Estimates from a network trained on simulations for known or invented materials (not calculations).

ZnPd<sub>4</sub>Sr<sub>4</sub> [#8] by ML-r2SCAN => plasma frequency 3.06 eV